Values estimated by a neural network for materials that may not exist (not simulated directly):

ML-hybrid DFT (HSE06) run on orthorhombic Cs₁₂AlB₃As₈ (Cmc2₁, #36), copper interstitial (Cuᵢ) (remark: further charges may be stable) finished: E(+/0) - E_VBM = 1.4 eV
ML-DFT (r2SCAN) run on triclinic Bi₂Ga₅F₂₁ (P1̄, #2) finished: hole mass = 9 m0
ML-r2SCAN+U run on AgNiVO4 (R-3), (01-12) surface finished: ionization energy = 6.5 eV
ML-HSE06 on a learned potential's paths run on triclinic ZnSb₂F₁₂ (P1̄, #2), fluorine diffusion via vacancies, ion charge: -1, path: the easiest finished: diffusion barrier = 0.6 eV
ML-r2SCAN+D4 run on monoclinic Ti₂NbCl₃ (C2/m, #12), (100) facet finished: E_vac − EF = 3.9 eV
ML-r2SCAN+U run on monoclinic LaBiAl₂W₂O₁₂ (Pc, #7) finished: shear modulus of elasticity = 95 GPa
an ML model of the study of adsorption in HSE06+D4 (starting from r2SCAN's structures) run on ThZrN2 (R-3m), (10-14) surface finished: ΔE_ads of S (HSE06-D4) = -2.5 eV
ML-hybrid DFT (HSE06) run on orthorhombic RuTi₁₅ (Imma, #74) finished: estimated Eg = 0.0 eV